Estimated by a model fitted to DFT

When Mg(0001)/rock salt-structured LiF(001) is calculated with ML-estimated r2SCAN+rVV10 (remark: this method failed a lab check: a work of adhesion's change between two substrates), the work of separation W_sep is 0.22 J m⁻².
When Ba(110)/α-MoB-structured WB(112) is calculated with ML-estimated r2SCAN+rVV10 (remark: this method has passed no lab check, and failed one on pairs that react), the work of separation W_sep is 2.09 J m⁻².
When P63/mmc Pt2Si3(0001) with a Fm-3m AcH2(110) overlayer is calculated with ML-estimated r2SCAN+rVV10, the work of separation W_sep is 1.75 J m⁻².
We ran ML-estimated r2SCAN+rVV10 on C2/m Sr2Ru3O10(100) on P42/mnm TaO2(101) and found that its work of separation W_sep is 3.31 J m⁻².
We ran ML-estimated r2SCAN+rVV10 on C2/m As2Te3(001) with an I-42d ZnGeP2(110) overlayer and found that its work of separation W_sep is 0.46 J m⁻².
When P4/mmm SrNb4O6(001) with an I4/mcm V5Si3(100) overlayer is calculated with ML-estimated r2SCAN+rVV10, the work of separation W_sep is 2.2 J m⁻².
When Pnma PdSi(101) with a Cmmm Ta5B6(010) overlayer is calculated with ML-estimated r2SCAN+rVV10, the work of separation W_sep is 3.8 J m⁻².
We ran ML-estimated r2SCAN+rVV10 on R-3m B6P(0001) with a P63/mmc Ti(10-11) overlayer (remark: this method failed a lab check: work of separation) and found that its work of separation W_sep is 5.34 J m⁻².
We ran ML-estimated r2SCAN+rVV10 on F-43m GaP(110) with a Cmcm YSi(010) overlayer (remark: this method failed a lab check: work of separation) and found that its work of separation W_sep is 1.52 J m⁻².
We ran ML-estimated r2SCAN+rVV10 on P-6m2 MoP(0001) with a Pm-3m Ba3SnO(110) overlayer and found that its work of separation W_sep is 1.6 J m⁻².
When Cmcm TiSi2(010) on P21/m TiS3(101) is calculated with ML-estimated r2SCAN+rVV10 (remark: this method failed a lab check: work of separation), the work of separation W_sep is 2.24 J m⁻².
When I-42m Cu2ZnSiTe4(110) with a F-43m ZnTe(110) overlayer is calculated with ML-estimated r2SCAN+rVV10, the work of separation W_sep is 0.58 J m⁻².
When Pnma Co2Si(101) with a P4/mmm PdHg(110) overlayer is calculated with ML-estimated r2SCAN+rVV10, the work of separation W_sep is 3.09 J m⁻².
When P-3m1 Sc2C(0001) with an I4/mcm CuAl2(101) overlayer is calculated with ML-estimated r2SCAN+rVV10, the work of separation W_sep is 2.87 J m⁻².
When Ce(001)/molybdenum disilicide-structured WSi2(101) is calculated with ML-estimated r2SCAN+rVV10 (remark: this method has passed no lab check, and failed one on pairs that react), the work of separation W_sep is 3.32 J m⁻².
When Pm-3m TbMg(100) with an I4/mcm TiSb2(101) overlayer is calculated with ML-estimated r2SCAN+rVV10, the work of separation W_sep is 2.56 J m⁻².
We ran ML-estimated r2SCAN+rVV10 on P-3m1 Rb2PtC2(10-10) with an Im-3m Nb(110) overlayer (remark: this method failed a lab check: work of separation) and found that its work of separation W_sep is 0.38 J m⁻².
When Fm-3m SrO(100) with a C2/m ZnV2O6(201) overlayer is calculated with ML-estimated r2SCAN+rVV10, the work of separation W_sep is 1.16 J m⁻².
When R-3c AlF3(10-14) with a P6/mmm LaGa2(10-11) overlayer is calculated with ML-estimated r2SCAN+rVV10 (remark: this method failed a lab check: work of separation), the work of separation W_sep is 0.82 J m⁻².
We ran ML-estimated r2SCAN+rVV10 on P4/mmm TiAl(110) on Cmcm LaRh(001) and found that its work of separation W_sep is 2.66 J m⁻².
When Im-3 CoSb3(110) with a Fm-3m NiSi2(110) overlayer is calculated with ML-estimated r2SCAN+rVV10 (remark: this method failed a lab check: work of separation), the work of separation W_sep is 1.65 J m⁻².
When P4/mmm TaRu(110) on F-43m CdTe(100) is calculated with ML-estimated r2SCAN+rVV10 (remark: this method failed a lab check: work of separation), the work of separation W_sep is 2.05 J m⁻².
When P-3m1 CaMg2N2(0001) with an I-42d MgGeAs2(100) overlayer is calculated with ML-estimated r2SCAN+rVV10, the work of separation W_sep is 1.27 J m⁻².
We ran ML-estimated r2SCAN+rVV10 on P6/mmm NbB2(10-11) on Fm-3m Ni(110) and found that its work of separation W_sep is 3.64 J m⁻².